Values estimated by a neural network for possibly hypothetical materials:

ML-r²SCAN+rVV10 predicts that tetragonal Hg2InNaTe4 [I-4] has an average LTC at 300 K excluding isotope scattering, from r2SCAN Boltzmann transport calculations of 0.4 W/mK.
ML-HSE06+SOC gives InAs/Cd0.4375Mg0.5625S0.6875Se0.3125 on InAs(001) (remark: this method failed a lab check) a valence-band edge of InAs above that of Cd0.4375Mg0.5625S0.6875Se0.3125 of 1.4 eV.
ML-r²SCAN+U gives tetragonal CoO6PtTa [P42nm] a mh* of 4 m_0.
ML-HSE06+D3 gives tetragonal As7P8S32Tl [P-4] a ΔEf of -0.2 eV per atom.